Surrogate-model predictions

Crystal	Symmetry	System	Theory	Remark	Result
hafnia (HfO2)	Pca2_1	Be_Hf-N_O pair	estimated DFT-HSE06	shallow levels aren't counted	acceptor ionization energy (0/−1) 2.68 eV
4H-silicon carbide	P6_3mc	Sb_C-Na_i pair	ML-estimated DFT-HSE06	shallow levels aren't counted	(+2/0) CTL above the VBM 3 eV
alpha-quartz silicon dioxide	P3_221	N_O-O_i pair	surrogate DFT-HSE06	shallow levels aren't counted	(−1/−3) CTL above the VBM 6.1 eV
ordered Hf0.5Zr0.5O2	Pc	Mg_Hf-W_Zr pair, an ordered alloy	estimated DFT-HSE06	shallow levels aren't counted	(−2/−3) CTL above the VBM 5.06 eV
beta-gallium(III) oxide	-	S_O-Y_Ga pair	ML-predicted DFT-HSE06	shallow levels aren't counted	(+4/+2) CTL above the VBM 1.23 eV
θ-aluminum oxide	C2/m	Be_Al-H_i pair	ML-predicted DFT-HSE06	shallow levels aren't counted	(+1/0) CTL above the VBM 0.26 eV
A-type lanthana	-	Ba_La-C_O pair	ML-DFT-HSE06	shallow levels aren't counted	(+5/+3) CTL above the VBM 2.66 eV
silicon-I	-	Mg_Si-C_i pair	ML-predicted DFT-HSE06	shallow levels aren't counted	(+1/0) CTL above the VBM 0.31 eV